| Crystal | Symmetry | System | Method | Remark | Result |
|---|---|---|---|---|---|
| a-Sn₁₂.₁In₁₁.₄La₈.₄Zr₄.₈O₆₃.₄ | - | - | ML-r²SCAN+rVV10 | a learned potential made the glass | formation energy relative to the pure elements -2.49 eV atom⁻¹ |
| GeIn4As4Se | R3m | Ge and In on each other's sites, charge: 0 | ML-r²SCAN+rVV10 | - | formation energy of a close antisite pair 0.07 eV |
| interface of In₀.₃₁₂₅Ga₀.₆₈₇₅As₀.₂₅P₀.₇₅ with Ge, (001) orientation, at the in-plane lattice constant of Al₀.₇₅Ga₀.₂₅As | - | - | ML-HSE06 with spin–orbit coupling | this method failed a lab check | valence band offset ΔE_v (positive if lower in Ge) -0.83 eV |
| Y₂GeC₃O₁₀ | Pc | - | ML-r2SCAN | - | r2SCAN electronic dielectric constant 3.12 |
| GePu₂O₅ | Pmc2₁ | - | ML-r2SCAN | - | estimated electronic band gap 0.47 eV |
| amorphous silver-germanium-tellurium-sulfur (17 at.% Ag, 12 at.% Ge, 53 at.% Te and 18 at.% S) | - | - | ML-r²SCAN with HSE06's shift | a learned potential made the glass; this method failed a lab check | estimated band gap energy by the Tauc method 0.45 eV |
| monolayer MoSSe (Se side down) on Au(100) | - | - | ML-r²SCAN+rVV10 | - | ideal work of separation (unrelaxed) 0.73 J/m² |
| a-Ti₂₃.₉Si₅.₂Nb₃.₆O₆₇.₃ | - | - | ML-r²SCAN with HSE06's shift | a learned potential made the glass; this method failed a lab check | estimated band gap energy by the Tauc method 4.13 eV |
| amorphous phosphorus-tellurium-selenium (35 at.% P, 47 at.% Te and 18 at.% Se) | - | - | ML-r2SCAN | a learned potential made the glass | static dielectric constant ε_0 21.9 |
| interface of β-(Al₀.₃₇₅Ga₀.₆₂₅)₂O₃ with β-Al₀.₂₅In₀.₅Ga₁.₂₅O₃, (010) orientation, at the in-plane lattice constant of β-Al₀.₇₅Ga₁.₂₅O₃ | - | - | an ML model of a dielectric-dependent hybrid with spin–orbit coupling | this method failed a lab check | conduction band offset ΔE_c (positive if lower in β-Al₀.₇₅Ga₁.₂₅O₃) -1.19 eV |
| Sr₂Pt₂Al | P2₁/c | (13-1) face | ML-r2SCAN | - | E_surf 0.86 J/m² |
| BaCdZnTe₃ | Cmcm | - | ML-HSE06 | - | high-frequency relative permittivity 7.37 |
| Ta₂MoMn | Pmma | - | ML-r2SCAN | - | estimated electronic band gap 0.00 eV |
| Cu₄Ge₄P₄Se₃S | R3 | - | an ML model of an optimally tuned hybrid with spin-orbit coupling | - | estimated electronic band gap 0.83 eV |
| Ca₂MgI₆ | P-31m | substitutional selenium on the iodine site (Se_I) | ML-r²SCAN+rVV10 with HSE06 band edges | further charges may be stable | (-1/0) charge transition level above the VBM 1.39 eV |
| a-Al₂O₃ covered by Y₃Zr | - | - | ML-r2SCAN | a learned potential made the glass | work of separation W_sep without relaxation 4.00 J/m² |